These calculated values have been blurred a little, so none is exact.

The approximate DFT-r2SCAN functional places the migration barrier (within the (0 0 1) plane) for Se migration by the vacancy mechanism in InGaAs2 (P-4m2, ordered zinc-blende, on As's site, paired with a vacancy of As, charge +2) (remark: The guest and the vacancy have formal charges of one sign, so they may repel, and be kept together only by the definition) at about 2.9 eV.
For reference, the approximate DFT-r2SCAN upper bound on the migration barrier (in all three dimensions) for Li migration by the interstitial mechanism in GeO2 (P42/mnm, rutile, charge +1) is 2.30 eV.
For a BaMoO₃(100) [Pm-3m]/AuSn(10-10) [P6₃/mmc] stack, the work of separation expected from approximate r²SCAN+rVV10 is 1.00 J/m².
For a system consisting of Mo(110)/MoSi-ended Mo₃Si(001) (A15 structure), the approximate r²SCAN+rVV10 work of separation is about 5.3 J/m².
Note on the Sc–Nb complex (Sc_Zr–Nb_Zr) in m-zirconium dioxide: binding energy (positive if they attract) (Nb_Zr(0) + Sc_Zr(-1) → Nb_Zr–Sc_Zr(-1)) with approximate DFT-HSE06 is 0.05 eV.
Checked the approximate DFT-HSE06 transition level below conduction band (-1/-2) for the N–Li complex (N_Se–Li_Zn) in zinc(II) selenide (ZnSe) and got 2.07 eV.
Estimated valence offset (film less substrate) for LuVO₄(110) [I4₁/amd] deposited on PtO₂(110) [Pnnm] (approximate r²SCAN+rVV10 with HSE06 band edges): about -0.91 eV.
According to approximate r²SCAN (VASP, on a learned potential's structure, cutoff ev: 450, grain ang: 14, mesh ang: 48, relaxed ang: 9), the segregation energy per defect for a Σ5(210) grain boundary in Cu with C in hole 1 and C in hole 2 equals about -1.17 eV.
Using approximate DFT-r2SCAN, we find that the unrelaxed work of separation for a Ru₃V/a-SiO₂ stack (remark: a learned potential made the glass) is 1.04 J/m².
Approximate DFT-r2SCAN | Se in place of Ge at the interface of GaAs on Ge(001) (0.78×10¹⁴ per cm²) | shift of the band offsets (GaAs less Ge) | 0.19 eV
At the approximate DFT-HSE06 level, the binding energy (positive if they attract) (between neutral defects) for the Zn–B complex (Zn_Ga–B_Ga) in gallium(III) nitride (GaN) is -0.07 eV.
This section concerns SrSe(100) [Fm-3m] deposited on AlSb(100) [F-43m], whose valence offset (film less substrate) in approximate r²SCAN+rVV10 with HSE06 band edges is -1.34 eV.
Note on I in Pd at 600 K: segregation energy at the deepest site with approximate DFT-r2SCAN is -0.91 eV.
Result for the H–Ti complex (Hᵢ–Ti_Hf) in hafnium orthosilicate (HfSiO₄) (I4₁/amd), approximate DFT-HSE06 level, binding energy (positive if they attract) (between neutral defects): 3.0 eV.
Approximate DFT-r2SCAN predicts the metastable transition level above valence band (+3/+2) for the vacancy–C complex (Vac_N–C_Ga) in gallium(III) nitride (GaN) (remark: C_Ga–v_N can rearrange into a lower defect) to be -0.15 eV.
The short answer is that the approximate HSE06 with spin–orbit coupling electron barrier from the first layer into the second for InP/In0.9375Al0.0625As0.125P0.875 on InP(001) is 0.1 eV.
